Calculated results with some random noise added

crystal  space group  system  theory  remark  result
m-HfO2  -  O vacancy with the Zr_Hf substitutional defect as its nearest neighbour  approximate HSE06  -  binding energy (positive if they attract) (Zr_Hf(0) + v_O(+1) → Zr_Hf–v_O(+1)) 0.49 eV
α-Al2O3  R-3c  first-neighbour pair formed by C substituting for O and a single C atom replacing Al  approximate HSE06  a level of C_Al–C_O may be missing  binding energy (positive if they attract) (C_Al(+1) + C_O(+2) → C_Al–C_O(+3)) 4.11 eV